Values estimated by a neural network for real and hypothetical materials (not simulated directly)

We ran ML-DFT-r2SCAN on the (221) surface plane of AgH29C23N4O7 (C2, #5) and found that its ionization potential is 5.2 eV.